These calculated values have been blurred a little, so none is exact.

Turning to V<sub>Ga</sub> in monoclinic Ga<sub>2</sub>O<sub>3</sub> (remark: v_Ga can rearrange into a lower defect), the approximate DFT-HSE06 metastable transition level below conduction band (0/-1) amounts to 2.6 eV.
The metastable transition level below conduction band (+3/+2) obtained with approximate DFT-HSE06 for the Bi<sub>Si</sub>-Si<sub>i</sub> complex in diamond cubic Si (No. 227) is about 0.46 eV.
Property: metastable transition level below conduction band (0/-1); system: the Ge<sub>Al</sub>-Y<sub>Al</sub> complex in wurtzite AlN (remark: the host may rearrange around Ge_Al–Y_Al(-1)); approximate DFT-HSE06 value: 1.05 eV.
Density functional theory with approximate DFT-HSE06 puts the metastable transition level below conduction band (-1/-2) for the Al<sub>Hf</sub>-Al<sub>Hf</sub> complex in ordered Hf<sub>0.5</sub>Zr<sub>0.5</sub>O<sub>2</sub> (No. 7, compositionally ordered alloy) at 4.16 eV.
Approximate DFT-HSE06 | the Ca<sub>Hf</sub>-Si<sub>Hf</sub> complex in baddeleyite-type HfO<sub>2</sub> | metastable transition level below conduction band (-1/-2) | about 4.17 eV
The metastable transition level below conduction band (+2/+1) for the As<sub>N</sub>-F<sub>i</sub> complex in alpha-GaN (remark: the host may rearrange around As_N–F_i(+1); As_N–F_i can rearrange into a lower defect), according to approximate DFT-HSE06, is 2.91 eV.
Property: metastable transition level below conduction band (+1/0); system: the V<sub>O</sub>-V<sub>O</sub> complex in β-Ga<sub>2</sub>O<sub>3</sub>; approximate DFT-HSE06 value: about 1.52 eV.
Estimated metastable transition level below conduction band (-1/-2) for the Mg<sub>Ti</sub>-Mg<sub>Ti</sub> complex in antiferrodistortive O<sub>3</sub>SrTi (remark: sensitive to the host's soft mode; the perfect host can distort, which the reference lacks; the host may rearrange around Mg_Ti–Mg_Ti(-2)) (approximate DFT-HSE06): about 3.0 eV.
Based on approximate DFT-HSE06, the metastable transition level below conduction band (-3/-4) for the V<sub>O</sub>-V<sub>O</sub> complex in o-HfO<sub>2</sub> (No. 29) is estimated at about 0.50 eV.
Turning to the Ba<sub>Hf</sub>-Cu<sub>i</sub> complex in monoclinic HfO<sub>2</sub> (No. 14), the approximate DFT-HSE06 metastable transition level below conduction band (-1/-2) amounts to 0.02 eV.
For reference, the approximate DFT-HSE06 metastable transition level below conduction band (+1/0) for a vacancy of N next to interstitial H in wurtzite AlN (P63mc) is 3.0 eV.
